bilayer Ta2Te3 | ML-r2SCAN+rVV10 (remark: this method failed a lab check) | work of separation: 0.352 J/m²
ZnSO3(H2O) bilayer | ML-r2SCAN+rVV10 (remark: this method failed a lab check) | work of separation: 0.365 J/m²